Rough figures, taken from calculations and perturbed at random

approximate HSE06 gives one Al atom in place of a host Zr atom with substitutional Al on the Zr site as its nearest neighbour in monoclinic ZrO2 a binding energy of the complex formed via Al_Zr(-1) + Al_Zr(-1) → Al_Zr–Al_Zr(-2) of 0.69 eV.
approximate HSE06 predicts that F at an interstitial site directly beside the C_Si substitutional defect in quartz (SiO2) in P3221 (remark: C_Si–F_i(0) can rearrange into a lower defect; C_Si–F_i can rearrange into a lower defect; F_i can rearrange into a lower defect) has a E_B (neutral) of 1.49 eV.
approximate HSE06 predicts that the In_Ga substitutional defect immediately neighbouring the N-on-O substitution in beta-Ga2O3 in C2/m has a binding energy (positive if they attract) (In_Ga(0) + N_O(+1) → In_Ga–N_O(+1)) of -0.07 eV.
approximate HSE06 predicts that a complex of Ga at a site normally held by Mg and substitutional Na on the Mg site at nearest-neighbour separation in rock-salt MgO has a binding energy (positive if they attract) (Ga_Mg(+1) + Na_Mg(-1) → Ga_Mg–Na_Mg(0)) of 0.16 eV.
approximate HSE06 predicts that carbon substituting for oxygen paired with tantalum in place of one hafnium atom in HfZrO4 in Pc (an ordered alloy) (remark: the host may rearrange around C_O–Ta_Hf(+7); C_O–Ta_Hf(+7) may not be converged; the host may rearrange around C_O(+6); C_O(+6) may not be converged) has a Fermi-level-dependent binding energy at the host's own trapped hole's level of -0.42 eV.
approximate HSE06 predicts that the As_C-V_C complex in diamond has a binding energy of the -1 complex of 10.7 eV.
approximate HSE06 gives a nearest-neighbor pair of an O_As substitution and magnesium on the gallium site in zinc-blende GaAs in F-43m (remark: the host may rearrange around O_As(-1)) a binding energy (positive if they attract) (Mg_Ga(-1) + O_As(-1) → Mg_Ga–O_As(-2)) of 0.75 eV.
approximate HSE06 gives one H atom in an interstitial position directly beside a single O atom replacing C in 4H-SiC in P63mc a binding energy of the neutral pair of 1.73 eV.
approximate HSE06 predicts that the Mg-on-Sc substitution adjacent to one H atom in an interstitial position in bixbyite Sc2O3 (remark: the host may rearrange around Mg_Sc(+1)) has a binding energy when E_F lies at the host's own trapped hole's level of -0.18 eV.
approximate HSE06 predicts that the As_N-V_Ga pair in wurtzite GaN in P63mc (remark: As_N–v_Ga can rearrange into a lower defect) has a fixed-charge binding energy for As_N(0) + v_Ga(-1) → As_N–v_Ga(-1) of 3.39 eV.
approximate HSE06 gives the Al_Y-N_O complex in bixbyite Y2O3 a defect-pair binding energy for Al_Y(0) + N_O(0) → Al_Y–N_O(0) of 0.21 eV.
approximate HSE06 predicts that the Sc-on-Hf substitution and Mg occupying one Hf site side by side in o-HfO2 in Pca21 (remark: the host may rearrange around Mg_Hf(+1)) has a pair binding energy at total charge 0 of 1.14 eV.
approximate HSE06 gives a complex of Mg occupying one Ga site and one S atom in place of a host P atom at nearest-neighbour separation in zinc-blende GaP a charge-neutral pair binding energy of 2.77 eV.
approximate HSE06 predicts that the Ga_Al-V_O complex in α-Al2O3 has a binding energy (positive if they attract) (Fermi level at mid-gap) of 1.46 eV.
approximate HSE06 gives Na on Zn's site next to Na on Zn's site in wurtzite ZnO (remark: a level of Na_Zn may be missing) an association energy for Na_Zn(-1) + Na_Zn(-1) + h⁺ → Na_Zn–Na_Zn(-1) of 0.89 eV.
approximate HSE06 predicts that a complex of antimony on the germanium site and an extra, interstitial hydrogen atom in tetragonal GeO2 has a binding energy (positive if they attract) (Fermi level at mid-gap) of -0.58 eV.